Estimates, from a fitted model

Each compound, then its ML-estimated hardness [GPa]
yttrium neodymium gallium oxide Y2.98Nd0.02Ga5O12 = 14.8
Ge2Co = 6.7
intermetallic ErCrAl4 = 5.1
As12Cd3Ge3Rb10Si2 = 2.28
FeB0.9Mn0.1 = 15.2
intermetallic CeGa4 = 3.21
Eu2MgO4 = 8.0
yttrium ruthenium phosphide YRuP4 (Pbam) = 9.4
nickel oxide Ni21O25 (R-3c) = 6.7
CeHg3O5 = 3.27
cobalt manganese silicide Co2.4MnSi0.6 = 7.1
PtS4Sb2 = 1.19
intermetallic Pt3W = 5.1
CS4 = 0.93
EuRu2Si2 = 7.4
intermetallic InNb0.8W0.2 (Fm-3m) = 3.42
Pd2.94Au0.06Pb = 2.26
potassium titanium sulfide K6Ti2S7 = 1.26
manganese nickel vanadium germanide MnNi0.93V0.07Ge = 4.71
Ta0.45V0.55C = 32.1
intermetallic Nd26Ru8Rh9 = 2.86
intermetallic Mn2Ni0.75Co0.25Ga = 5.3
RbS2SbSeSr = 1.23
CeClI3O13Sb = 2.80